* (101̄) Er₂Te₅O₁₃ surface (space group P1̄, #2), from the bulk band edges: ML-hybrid DFT (HSE06) (remark: 4f levels left out) ionisation energy 6.3 eV
* P42/mnm RuO2(100) on Imma SiB3(110): ML-r2SCAN+rVV10 with HSE06 band edges (remark: this method failed a lab check) n-SBH 1.4 eV
* Pa-3 MgSe2(110) on I-42d CuAlTe2(001): ML-r2SCAN+rVV10 (remark: this method failed a lab check) work of separation per unit area 0.7 J/m^2
* HfV2Co (space group P4/nmm): ML-DFT (r2SCAN) G-modulus 62 GPa